Surrogate-model predictions for real and hypothetical materials.

* VN(100) [Fm$\bar{3}$m]/LaPd$_{3}$(100) [Pm$\bar{3}$m]: ML-r2SCAN+rVV10 (remark: this method failed a lab check) work of separation 2.40 J/m²
* PtRhTi (space group R$\bar{3}$, #148), (10$\bar{1}$4) face: ML-r²SCAN work function 4.44 eV
* melt-quenched amorphous Si$_{29.6}$Sr$_{5.5}$Y$_{4.3}$O$_{38.7}$N$_{21.8}$: ML-r²SCAN (remark: a learned potential made the glass) formation energy -2.35 eV/atom
* Ca5Ag6Sn2Ge3Se16 (space group I222), (001) surface: ML-r2SCAN+rVV10 surface energy 0.47 J/m²
* single-layer ZrNCl/Tl(10$\bar{1}$0) interface: ML-r2SCAN+rVV10 with HSE06 band edges (remark: this method failed a lab check) electron barrier 0.13 eV
* monolayer WSSe (Se side down) on Tl(10-10): ML-r2SCAN+rVV10 with HSE06 band edges (remark: this method failed a lab check) electron barrier 0.59 eV
* MoMn (space group P4/mmm), (101) surface: ML-r²SCAN surface energy 2.30 J/m²
* RbSbTeO$_{6}$ (space group Imma, #74), (110) face: ML-r²SCAN surface energy 1.18 J/m²
* YRh$_{2}$(100) [Fd$\bar{3}$m] on top of ZnS(110) [F$\bar{4}$3m]: ML-r2SCAN+rVV10 with HSE06 band edges (remark: this method failed a lab check) electron barrier 1.38 eV
* amorphous SiO2/HfO2 with an oxide layer of 75% P and 25% Ga: ML-r²SCAN (remark: a learned potential made the glass; this method failed a lab check; the HfO2 is largely crystalline) threshold shift -0.298 V
* PtYSb (space group P$\bar{6}$m2, #187): ML-PBEsol with spin–orbit coupling resistivity at 300 K 37.5 μΩ cm
* MoU$_{4}$Y$_{2}$K$_{9}$PO$_{25}$ (space group I$\bar{4}$, #82), (101) face: an ML model of the study of adsorption in HSE06+D4 (starting from r2SCAN+rVV10's structures) adsorption energy of CO by HSE06+D4 -0.80 eV